TlPbInCl6 [P312, trigonal]
functional: ML-r2SCAN and r2SCAN+rVV10
static dielectric constant: 11

BeS [P42/mnm], (001) surface, from the bulk band edges
functional: ML-r2SCAN
ionization energy: 6.5 eV